Neural-network predictions for real and hypothetical materials.

[ML-r2SCAN+rVV10] Al4Mg3SrSb4Te4 (space group #7): estimated least direct gap slope with log volume = 1.0 eV
[ML-DFT (r2SCAN)] CaCsN (space group #131): estimated least direct gap slope with log volume = -2.4 eV
[ML-DFT (r2SCAN)] cesium calcium phosphate (space group #62): estimated least direct gap slope with log volume = -6.2 eV
[ML-r2SCAN+rVV10] Ag4ZrSe4 (space group I-42m): estimated least direct gap slope with log volume = -1.5 eV
[ML-r2SCAN+U] HgTiAlF6 (space group #121): estimated least direct gap slope with log volume = -0.2 eV
[ML-DFT (r2SCAN)] W7MoK8O28 (space group #116): estimated least direct gap slope with log volume = 0.1 eV
[ML-r2SCAN+rVV10] Zr2MgSrN4 (space group #129): estimated least direct gap slope with log volume = 1.5 eV
[ML-DFT (r2SCAN)] SrB2S4 (space group #14): estimated least direct gap slope with log volume = 1.0 eV
[ML-DFT (r2SCAN)] HgGaCdCr3Se8 (space group #143): estimated least direct gap slope with log volume = -1.1 eV
[ML-r2SCAN+rVV10] Cs3SbSe4 (space group #161): estimated least direct gap slope with log volume = -0.1 eV
[ML-r2SCAN+U] Be2BO3I (space group #167): estimated least direct gap slope with log volume = -0.4 eV
[ML-DFT (r2SCAN)] RhBaF5 (space group #163): estimated least direct gap slope with log volume = -1.3 eV
[ML-DFT (r2SCAN)] Tc3ReLaO11 (space group #5): estimated least direct gap slope with log volume = 0.7 eV
[ML-DFT (r2SCAN)] cesium azide (space group #140): estimated least direct gap slope with log volume = -0.4 eV
[ML-DFT (r2SCAN)] SrMnP2O7 (space group #62): estimated least direct gap slope with log volume = 0.3 eV
[ML-r2SCAN+U] CoTiV4O12 (space group C2): estimated least direct gap slope with log volume = 0.5 eV
[ML-r2SCAN+rVV10] N12H12IP (space group C2/m): estimated least direct gap slope with log volume = -0.3 eV
[ML-DFT (r2SCAN)] Rh2CaSe4 (space group #62): estimated least direct gap slope with log volume = -0.4 eV
[ML-DFT (r2SCAN)] BaAgS2O6 (space group #15): estimated least direct gap slope with log volume = -0.2 eV
[ML-DFT (r2SCAN)] Rh3CoMg2Ca2O10 (space group #176): estimated least direct gap slope with log volume = -0.7 eV
[ML-r2SCAN+U] Mn2Ni4TeWO12 (space group C2/c): estimated least direct gap slope with log volume = 2.4 eV
[ML-DFT (r2SCAN)] Au3ThLi4Se4S3 (space group #1): estimated least direct gap slope with log volume = 1.7 eV
[ML-r2SCAN+rVV10] TaAgRb2Se4 (space group #70): estimated least direct gap slope with log volume = 0.2 eV
[ML-DFT (r2SCAN)] SrCeO3 (space group R-3c): estimated least direct gap slope with log volume = -1.8 eV